ML-r²SCAN+rVV10 with HSE06 band edges gives the Cu(111)–monolayer ZrS2 interface (remark: this method failed a lab check) an electron barrier of 0.33 eV.

ML-r²SCAN+rVV10 with HSE06 band edges predicts that the Au(110)–monolayer BiOCl interface (remark: this method failed a lab check) has an electron barrier of -0.09 eV.

ML-r²SCAN+rVV10 with HSE06 band edges predicts that the TaC(100)–monolayer GaSe interface (remark: this method failed a lab check) has an electron barrier of 0.38 eV.

ML-r²SCAN+rVV10 with HSE06 band edges predicts that the Ti(10-11)–monolayer MoSe2 interface (remark: this method failed a lab check) has an electron barrier of 0.88 eV.